| Compound | Symmetry | Case | Functional | Formation energy of a pair of neighbouring anti-site defects [eV] |
|---|---|---|---|---|
| K3Tl(TeO3)2 | P3 | Te and K on each other's sites, charge: 0 | ML-r2SCAN+rVV10 | 2.4 |
| TiRh2B6 | Immm, no. 71 | B–Rh exchange defect, charge: 0 | ML-r2SCAN meta-GGA | 3.0 |